1. non-crystalline (WO$_3$)$_{0.51}$(TeO$_2$)$_{0.36}$(PbO)$_{0.13}$: ML-r²SCAN+rVV10 (remark: a learned potential made the glass) elastic modulus 39.8 GPa
2. ordered SrI$_{0.5}$Br$_{1.5}$ (10-17) (R-3m, rhombohedral): ML-r²SCAN+rVV10 VBM depth below vacuum 6.75 eV
3. CdTe$_{0.25}$S$_{0.75}$/In$_{0.5625}$Al$_{0.4375}$As$_{0.375}$Sb$_{0.625}$, pseudomorphic on GaSb(001): ML-HSE06 + SOC (remark: this method failed a lab check) valence-band offset (CdS$_{0.75}$Te$_{0.25}$ minus In$_{0.5625}$Al$_{0.4375}$As$_{0.375}$Sb$_{0.625}$) -1.02 eV
4. SrSn$_{0.25}$Zr$_{0.75}$O$_3$/BaSn$_{0.75}$Hf$_{0.25}$O$_3$, pseudomorphic on YInO$_3$(001): an ML model of a dielectric-dependent hybrid + SOC (remark: this method failed a lab check) conduction-band offset (BaHf$_{0.25}$Sn$_{0.75}$O$_3$ minus SrZr$_{0.75}$Sn$_{0.25}$O$_3$) -1.51 eV
5. InYMgS$_4$ (Imma, orthorhombic): ML-r²SCAN+rVV10 formation energy per atom -1.62 eV per atom
6. BiK$_3$F$_8$ (C2/c, monoclinic): ML-r²SCAN hole mass 16.8 m₀
7. amorphous SiO$_2$/HfO$_2$ with a mixed-oxide dipole layer (75% Pr, 25% Pa): ML-r²SCAN (remark: a learned potential made the glass; this method failed a lab check; the HfO2 is largely crystalline) V$_t$ shift -0.430 V
8. amorphous As6Ge4S90: ML-r²SCAN with HSE06's shift (remark: a learned potential made the glass; this method failed a lab check) estimated optical band gap (Tauc) 2.43 eV
9. MgAs$_2$O$_4$ (10-1) (P2$_1$/c, monoclinic), from the bulk band edges: ML-HSE VBM depth below vacuum 6.81 eV
10. Ba$_3$O$_4$ (001) (P4/nmm, tetragonal): ML-r²SCAN VBM depth below vacuum 3.34 eV
11. AlPtRh$_6$ (C2/m, monoclinic), neutral point defect Va$_{Al}$, Al-rich growth conditions: ML-r²SCAN formation energy E$_f$ 3.84 eV
12. a-Fe$_{84}$Ir$_6$B$_{10}$ (at.%): ML-r²SCAN (remark: a learned potential made the glass) material density 8.39 g/cc
13. BeGe$_2$P$_2$ (P2$_1$, monoclinic): ML-r²SCAN electronic part of the relative permittivity (ε$_{el}$) 11.9
14. In$_2$GeI$_8$ (C2/m, monoclinic), point defect Sn$_{In}$: ML-HSE (remark: further charges may be stable) (1+/0) charge transition level above the VBM 1.15 eV
15. non-crystalline (SnO$_2$)$_{0.611}$(In$_2$O$_3$)$_{0.285}$(Bi$_2$O$_3$)$_{0.104}$: ML-r²SCAN+rVV10 (remark: a learned potential made the glass) formation energy per atom (E$_{form}$) -1.75 eV per atom
16. PtIr$_5$Ti$_3$TaZr$_2$ (P1, triclinic): ML-r²SCAN compression modulus 228 GPa